{"compound": "KRb3Li4H16N8", "space_group": "Cc", "method": "ML-r2SCAN+rVV10 shifted to the HSE06 gap", "absorption coefficient at 589 nm from direct transitions [per μm]": 0.0}